# Estimates from a network trained on simulations for possibly hypothetical materials (not calculations)

We ran ML-HSE06 with spin–orbit coupling on the In0.625Ga0.375P0.875Sb0.125/Zn0.6875Cd0.3125S0.4375Se0.5625 heterojunction, coherently strained to (001)-oriented GaAs (remark: this method failed a lab check) and found that its conduction band offset (Zn0.6875Cd0.3125S0.4375Se0.5625 relative to In0.625Ga0.375P0.875Sb0.125) is -0.05 eV.

We ran ML-HSE06 with spin–orbit coupling on MgTe/Hg0.5Zn0.0625Cd0.4375Te on CdTe(001) (remark: this method failed a lab check) and found that its conduction band offset (Hg0.5Zn0.0625Cd0.4375Te relative to MgTe) is -1.56 eV.

We ran ML-HSE06 with spin–orbit coupling on the Si0.84375Ge0.0625Sn0.09375/germanium heterojunction, coherently strained to (001)-oriented Si0.625Ge0.375 (remark: this method failed a lab check) and found that its conduction band offset (Ge relative to Si0.84375Ge0.0625Sn0.09375) is 0.40 eV.

When MgS0.5625Se0.4375/In0.25Al0.125Ga0.625As on InP(001) is calculated with ML-HSE06 with spin–orbit coupling (remark: this method failed a lab check), the conduction band offset (In0.25Al0.125Ga0.625As relative to MgS0.5625Se0.4375) is -0.85 eV.

We ran ML-HSE06 with spin–orbit coupling on the InxGa1−xAs (x = 0.5625)/AlP1−xSbx (x = 0.5625) heterojunction, coherently strained to (001)-oriented InP (remark: this method failed a lab check) and found that its conduction band offset (AlP0.4375Sb0.5625 relative to In0.5625Ga0.4375As) is 0.71 eV.

When Al0.0625Ga0.9375As/Al0.875Ga0.125As0.8125P0.1875 on GaAs(001) is calculated with ML-HSE06 with spin–orbit coupling (remark: this method failed a lab check), the conduction band offset (Al0.875Ga0.125As0.8125P0.1875 relative to Al0.0625Ga0.9375As) is 0.03 eV.

When the Si1−xGex (x = 0.46875)/Si1−xGex (x = 0.3125) heterojunction, coherently strained to (110)-oriented Ge is calculated with ML-HSE06 with spin–orbit coupling (remark: this method failed a lab check), the conduction band offset (Si0.6875Ge0.3125 relative to Si0.53125Ge0.46875) is -0.10 eV.

When the InP1−xSbx (x = 0.4375)/gallium arsenide heterojunction, coherently strained to (001)-oriented InP is calculated with ML-HSE06 with spin–orbit coupling (remark: this method failed a lab check), the conduction band offset (GaAs relative to InP0.5625Sb0.4375) is -0.11 eV.

We ran ML-HSE06 with spin–orbit coupling on the In0.0625Al0.9375As0.6875Sb0.3125/indium phosphide heterojunction, coherently strained to (110)-oriented CdS0.625Se0.375 (remark: this method failed a lab check) and found that its conduction band offset (InP relative to In0.0625Al0.9375As0.6875Sb0.3125) is -0.70 eV.

We ran ML-HSE06 with spin–orbit coupling on Al0.3125Ga0.6875As/In0.25Ga0.75As0.6875P0.3125 on AlP(001) (remark: this method failed a lab check) and found that its conduction band offset (In0.25Ga0.75As0.6875P0.3125 relative to Al0.3125Ga0.6875As) is -0.16 eV.

When the Si1−xGex (x = 0.28125)/tin heterojunction, coherently strained to (110)-oriented Si0.03Ge0.97 is calculated with ML-HSE06 with spin–orbit coupling (remark: this method failed a lab check), the conduction band offset (Sn relative to Si0.71875Ge0.28125) is 0.06 eV.

We ran ML-HSE06 with spin–orbit coupling on Hg0.125Zn0.875Te/Cd0.125Mg0.875Te on CdTe(110) (remark: this method failed a lab check) and found that its conduction band offset (Cd0.125Mg0.875Te relative to Hg0.125Zn0.875Te) is 0.81 eV.